{"formula": "Ba8YPd15Pb9", "sg": "I4/mmm", "xc": "ML-r²SCAN", "minimum plasma energy ħω_p [eV]": 1.44}
{"formula": "monoclinic SbOF", "sg": "No. 4", "xc": "ML-HSE", "below-gap reflectance": 0.087}
{"formula": "cubic SrMn8Ni25N7", "sg": "No. 229", "xc": "ML-r²SCAN", "magnitude of the spin polarisation P at the Fermi energy [%]": 36.7}
{"formula": "cubic Ni6AuZnN2", "sg": "No. 225", "xc": "ML-r²SCAN", "T_MF [K]": 22.0}
{"formula": "triclinic C10H11NO2S", "sg": "No. 2", "xc": "ML-r2SCAN+rVV10", "ΔE_f with SOC [eV per atom]": -0.20}
{"formula": "orthorhombic Ti3AsSe", "sg": "No. 58", "xc": "ML-r²SCAN", "figure of merit ρ_0λ [×10⁻¹⁶ Ω m²]": 22.8}
{"formula": "P4/nmm CaHCl(001) on I-42d ZnSiAs2(100)", "xc": "ML-r2SCAN+rVV10", "minimum interfacial distance [Å]": 3.21}
{"formula": "cubic Pd2Sc2O7", "sg": "No. 227", "xc": "ML-r²SCAN", "speed of sound (longitudinal) [km/s]": 8.02}